Estimates, from a fitted model

Columns: ML-estimated refractive index; ML-estimated thermal conductivity [W m⁻¹ K⁻¹]; ML-estimated formation enthalpy [eV/atom]; ML-estimated Debye temperature [K]; ML-estimated Hill shear modulus [GPa]
Ca2(BO3)(OH)·H2O | 1.61, 2.78, -2.4, 480, 30.8
RbHgCl3 (rubidium mercury chloride) | 1.75, 0.84, -1.4, 160, 10.3
Rb4Lu3SbS8 | 2.26, 0.99, -1.7, 220, 22.8
Mg2Zn8Ru9O28 | 2.82, 3.67, -1.5, 490, 68
Ca2Li2O12S3 | 1.56, 1.93, -2.3, 440, 25.7
Li2Sn2O3 (lithium tin oxide) | 2.34, 2.23, -1.7, 300, 23.0
Li0.5Na0.5I (lithium sodium iodide) [#225] | 1.86, 0.85, -1.4, 170, 9.8
Na2CeP2 (sodium cerium phosphide) | 3.26, 3.06, -1.0, 310, 26.7